Approximate values from a learned model for possibly hypothetical materials (not simulated directly):

[ML-r2SCAN+rVV10 with HSE06 band edges] ML SnS2 supported on Ru (0001) (remark: this method failed a lab check): Schottky barrier to the conduction band = 0.81 eV